Machine-learning estimates, not calculations

sapphire (Al2O3), Li–Hf complex (Li_i–Hf_Al) by ML-predicted hybrid DFT (HSE06) (remark: shallow levels aren't counted) => (1+/0) level relative to the valence band maximum 6.17 eV
InGaZnO4 [P2/m, no. 10], Mg–Ca complex (Mg_Ga–Ca_Zn), atomically ordered alloy by ML-hybrid DFT (HSE06) (remark: shallow levels aren't counted) => (1+/0) level relative to the valence band maximum 0.12 eV